Estimated by a model fitted to DFT

4H-SiC, Bi_C-Li_i pair / ML-HSE06 (remark: shallow levels aren't counted) / E(+2/0) − E_VBM: 2.05 eV
monoclinic HfO2, single Mo atom replacing Hf as a nearest neighbour of K at an interstitial site / ML-estimated HSE06 / binding energy (positive if they attract) (Mo_Hf(+1) + K_i(+1) → Mo_Hf–K_i(+2)): -0.06 eV